Machine-learning estimates, not calculations

Calculations on MgAl$_2$O$_4$(110) with an YPt$_3$(110) overlayer with ML-predicted r2SCAN+rVV10 (remark: this method failed a lab check: work of separation) yield a work of separation W$_{sep}$ of 1.8 J/m2.

With ML-predicted r2SCAN+rVV10, we obtain for trigonal La$_2$O$_3$(0001) with an Ir$_2$P(111) overlayer (remark: this method failed a lab check: work of separation) a work of separation W$_{sep}$ of 1.44 J/m2.

Calculations on ScVO$_4$(110) with a Hf(10$\bar{1}$0) overlayer with ML-predicted r2SCAN+rVV10 (remark: this method failed a lab check: work of separation) yield a work of separation W$_{sep}$ of 3.88 J/m2.

With ML-predicted r2SCAN+rVV10, we obtain for Sr(10$\bar{1}$0) with a Sn(100) overlayer a work of separation W$_{sep}$ of 1.58 J/m2.